Neural-network predictions for known or invented materials:

DyPt3Si2 (Imma, no. 74) was studied in ML-r2SCAN, where its interband contribution to ε2 at 1.5 eV equals 17.9.